Neural-network predictions for materials that may not exist (not calculations):

ML-r2SCAN+rVV10 gives a film of Ag (001) on α-cristobalite-type SiO2 (101) (remark: this method failed a lab check) a W_sep of 0.3 J/m².
ML-r2SCAN+rVV10 predicts that a film of Al3Sc (111) on LaB6 (111) (remark: this method failed a lab check) has a W_sep of 1.7 J/m².
ML-r2SCAN+rVV10 gives a film of CuAu (101) on zinc blende-type BN (110) (remark: this method failed a lab check) a W_sep of 0.9 J/m².
ML-r2SCAN+rVV10 gives a film of Cu3Au (111) on PdSi (111) (remark: this method failed a lab check) a W_sep of 2.7 J/m².
ML-r2SCAN+rVV10 gives a film of Ru (0001) on rutile-type TiO2 (110) (remark: this method failed a lab check) a W_sep of 1.5 J/m².
ML-r2SCAN+rVV10 predicts that Fe(110) on HfC(110) (rock salt structure) (remark: this method failed a lab check) has a W_sep of 4.7 J/m².
ML-r2SCAN+rVV10 gives a film of Cu (111) on baddeleyite-type ZrO2 (001) (remark: this method failed a lab check) a W_sep of 1.1 J/m².
ML-r2SCAN+rVV10 gives Au(001) on Ti-ended Ti3SiC2(0001) (312 MAX structure) (remark: this method failed a lab check) a W_sep of 4.4 J/m².
ML-r2SCAN+rVV10 gives a film of W (110) on baddeleyite-type ZrO2 (001) (remark: this method failed a lab check) a W_sep of 2.2 J/m².
ML-r2SCAN+rVV10 gives a film of Na (110) on KBr (110) (remark: this method failed a lab check) a W_sep of 0.2 J/m².
ML-r2SCAN+rVV10 predicts that K(110) on YVO4(100) (zircon structure) (remark: this method failed a lab check) has a W_sep of 0.7 J/m².
ML-r2SCAN+rVV10 predicts that a film of Ni (111) on AlF3 (01−12) (remark: this method failed a lab check) has a W_sep of 0.4 J/m².
ML-r2SCAN+rVV10 gives a film of TiN (001) on Ta3N5 (110) (remark: this method failed a lab check) a W_sep of 1.4 J/m².
ML-r2SCAN+rVV10 predicts that Rh(111) on MgTiO3(10−14) (ilmenite structure) (remark: this method failed a lab check) has a W_sep of 1.3 J/m².
ML-r2SCAN+rVV10 gives a film of Nb (110) on TaB (111) (remark: this method failed a lab check) a W_sep of 4.8 J/m².
ML-r2SCAN+rVV10 gives Ag(001) on YAlO3(001) (orthorhombic perovskite structure) (remark: this method failed a lab check) a W_sep of 0.9 J/m².
ML-r2SCAN+rVV10 predicts that Re(0001) on SiC(110) (zinc blende structure) (remark: this method failed a lab check) has a W_sep of 3.9 J/m².
ML-r2SCAN+rVV10 gives a film of Cr (110) on CaO (110) (remark: this method failed a lab check) a W_sep of 2.1 J/m².
ML-r2SCAN+rVV10 gives a film of Mo (110) on baddeleyite-type ZrO2 (001) (remark: this method failed a lab check) a W_sep of 2.2 J/m².
ML-r2SCAN+rVV10 gives a film of Os (0001) on ZrSi2 (001) (remark: this method failed a lab check) a W_sep of 4.3 J/m².
ML-r2SCAN+rVV10 predicts that a film of Ta (110) on Ta2O5 (111) (remark: this method failed a lab check) has a W_sep of 2.4 J/m².
ML-r2SCAN+rVV10 gives a film of TiN (001) on Ti5Si3 (10−10) (remark: this method failed a lab check) a W_sep of 2.0 J/m².
ML-r2SCAN+rVV10 gives a film of Pd (001) on TaSi2 (0001) (remark: this method failed a lab check) a W_sep of 5.0 J/m².
ML-r2SCAN+rVV10 predicts that a film of Au (001) on NbB (111) (remark: this method failed a lab check) has a W_sep of 3.1 J/m².